{"compound": "CoCu2O4Pd", "space_group": "R-3m, rhombohedral", "system": "copper–palladium anti-site defect pair, charge: 0", "method": "ML-r2SCAN+U", "energy to exchange two nearby atoms [eV]": 0.65}
{"compound": "B2O6SiSr", "space_group": "Ibam, orthorhombic", "system": "boron–strontium anti-site defect pair, charge: 0", "method": "ML-r²SCAN", "energy to exchange two nearby atoms [eV]": 6.69}
{"compound": "CsO2Ti", "space_group": "I-42d, tetragonal", "system": "cesium–titanium anti-site defect pair, charge: 0", "method": "ML-r2SCAN+U", "energy to exchange two nearby atoms [eV]": 4.19}
{"compound": "Cu9In2Sb13Ti14", "space_group": "P4/mmm, tetragonal", "system": "antimony–copper anti-site defect pair, charge: 0", "method": "ML-r2SCAN+rVV10", "energy to exchange two nearby atoms [eV]": 2.10}
{"compound": "La4PS2Si", "space_group": "P2/m, monoclinic", "system": "silicon–sulfur anti-site defect pair, charge: 0", "method": "ML-r²SCAN", "energy to exchange two nearby atoms [eV]": 0.64}
{"compound": "ZnAuAl", "space_group": "I4/mmm", "system": "Au and Zn on each other's sites, charge: 0", "method": "ML-r²SCAN", "energy to exchange two nearby atoms [eV]": 0.50}
{"compound": "LaNb4Bi3O16", "space_group": "P21/c", "system": "O and Bi on each other's sites, charge: 0", "method": "ML-r²SCAN", "energy to exchange two nearby atoms [eV]": 5.58}
{"compound": "Sc2HfO5", "space_group": "Cmc21", "system": "Sc and Hf on each other's sites, charge: 0", "method": "ML-r²SCAN", "energy to exchange two nearby atoms [eV]": 0.54}
{"compound": "Ni3PdSi4", "space_group": "P2_1/m, monoclinic", "system": "nickel–palladium anti-site defect pair, charge: 0", "method": "ML-r²SCAN", "energy to exchange two nearby atoms [eV]": 0.02}
{"compound": "Ge2In3O14SbSr3", "space_group": "P2_1/m, monoclinic", "system": "indium–germanium anti-site defect pair, charge: 0", "method": "ML-r²SCAN", "energy to exchange two nearby atoms [eV]": 2.12}
{"compound": "Cr3GeTa2", "space_group": "I4/m, tetragonal", "system": "germanium–tantalum anti-site defect pair, charge: 0", "method": "ML-r²SCAN", "energy to exchange two nearby atoms [eV]": 2.16}
{"compound": "Ba2Ca3Se10", "space_group": "Cmcm", "system": "Se and Ca on each other's sites, charge: 0", "method": "ML-r2SCAN+rVV10", "energy to exchange two nearby atoms [eV]": 2.44}
{"compound": "LaNi3Si2", "space_group": "P63/mcm", "system": "Ni and Si on each other's sites, charge: 0", "method": "ML-r²SCAN", "energy to exchange two nearby atoms [eV]": 1.67}
{"compound": "In3Pd4Sc", "space_group": "I4/mmm, tetragonal", "system": "palladium–scandium anti-site defect pair, charge: 0", "method": "ML-r²SCAN", "energy to exchange two nearby atoms [eV]": 1.33}
{"compound": "AlBiBO2", "space_group": "I4/mmm", "system": "Bi and B on each other's sites, charge: 0", "method": "ML-r²SCAN", "energy to exchange two nearby atoms [eV]": 6.09}
{"compound": "Sn3Mo3Pb2S14", "space_group": "P4mm", "system": "Mo and Sn on each other's sites, charge: 0", "method": "ML-r2SCAN+rVV10", "energy to exchange two nearby atoms [eV]": 1.40}
{"compound": "ordered Al0.5Sc0.5N", "space_group": "Pmc2_1, orthorhombic", "system": "scandium–aluminum anti-site defect pair, charge: 0", "method": "ML-r²SCAN", "energy to exchange two nearby atoms [eV]": 0.58}
{"compound": "zinc sulphide", "space_group": "P3m1, trigonal", "system": "zinc–sulfur anti-site defect pair, charge: 0", "method": "ML-r2SCAN+rVV10", "energy to exchange two nearby atoms [eV]": 7.55}
{"compound": "Au2Cu5Pd4", "space_group": "C2/m, monoclinic", "system": "gold–palladium anti-site defect pair, charge: 0", "method": "ML-r²SCAN", "energy to exchange two nearby atoms [eV]": -0.03}
{"compound": "CsBaNbSe4", "space_group": "P21/m", "system": "Cs and Nb on each other's sites, charge: 0", "method": "ML-r²SCAN", "energy to exchange two nearby atoms [eV]": 3.98}
{"compound": "InSbSe3", "space_group": "Pnma", "system": "In and Sb on each other's sites, charge: 0", "method": "ML-r2SCAN+rVV10", "energy to exchange two nearby atoms [eV]": 1.07}
{"compound": "Ga2PdZr", "space_group": "Pnma, orthorhombic", "system": "zirconium–palladium anti-site defect pair, charge: 0", "method": "ML-r²SCAN", "energy to exchange two nearby atoms [eV]": 2.31}
{"compound": "Cu7PtSi8", "space_group": "P-1, triclinic", "system": "copper–platinum anti-site defect pair, charge: 0", "method": "ML-r²SCAN", "energy to exchange two nearby atoms [eV]": 0.09}
{"compound": "BiOSe", "space_group": "I4/mmm, tetragonal", "system": "oxygen–selenium anti-site defect pair, charge: 0", "method": "ML-r²SCAN", "energy to exchange two nearby atoms [eV]": 2.44}
{"compound": "Zr2C", "space_group": "P-3m1", "system": "C and Zr on each other's sites, charge: 0", "method": "ML-r²SCAN", "energy to exchange two nearby atoms [eV]": 10.63}
{"compound": "Ti4GeSi7", "space_group": "R32", "system": "Ti and Ge on each other's sites, charge: 0", "method": "ML-r²SCAN", "energy to exchange two nearby atoms [eV]": 2.37}
{"compound": "CoO6ScSr3", "space_group": "R-3c, rhombohedral", "system": "cobalt–scandium anti-site defect pair, charge: 0", "method": "ML-r²SCAN", "energy to exchange two nearby atoms [eV]": 1.85}
{"compound": "Au4LaPd", "space_group": "F-43m, cubic", "system": "palladium–gold anti-site defect pair, charge: 0", "method": "ML-r²SCAN", "energy to exchange two nearby atoms [eV]": 0.25}
{"compound": "Sr5UAl8Re4Ag", "space_group": "P1", "system": "Al and Re on each other's sites, charge: 0", "method": "ML-r²SCAN", "energy to exchange two nearby atoms [eV]": 0.99}
{"compound": "AlGa2Zn9", "space_group": "P4/mmm, tetragonal", "system": "aluminum–zinc anti-site defect pair, charge: 0", "method": "ML-r²SCAN", "energy to exchange two nearby atoms [eV]": -0.10}
{"compound": "MgPdSc", "space_group": "P-62m, hexagonal", "system": "magnesium–scandium anti-site defect pair, charge: 0", "method": "ML-r²SCAN", "energy to exchange two nearby atoms [eV]": 0.38}
{"compound": "ruthenium monoboride", "space_group": "Pm-3m, cubic", "system": "ruthenium–boron anti-site defect pair, charge: 0", "method": "ML-r²SCAN", "energy to exchange two nearby atoms [eV]": 4.81}